Properties predicted by machine learning (not calculations)

We ran ML-r2SCAN shifted to the HSE06 gap on TaTiSbO6 (P-31c) and found that its birefringence at 589 nm is 0.067.

When TiZr4Te3F24 (C2/m) is calculated with ML-r2SCAN+U shifted to the HSE06 gap, the birefringence at 589 nm is 0.241.

We ran ML-r2SCAN shifted to the HSE06 gap on RbMgRhF6 (Imma) and found that its birefringence at 589 nm is 0.074.

When Sr3Sb4S9 (Pna21) is calculated with ML-r2SCAN shifted to the HSE06 gap, the birefringence at 589 nm is 0.39.

When CsCeTe4 (P4/nbm) is calculated with ML-r2SCAN+rVV10 shifted to the HSE06 gap, the birefringence at 589 nm is 0.99.

We ran ML-r2SCAN+U shifted to the HSE06 gap on Cr2AgNa2O8 (P-1) and found that its birefringence at 589 nm is 0.70.

When Rb3TeS2 (P-62m) is calculated with ML-r2SCAN+rVV10 shifted to the HSE06 gap, the birefringence at 589 nm is 0.69.

We ran ML-r2SCAN+rVV10 shifted to the HSE06 gap on Ra2Se3 (I41md) and found that its birefringence at 589 nm is 0.60.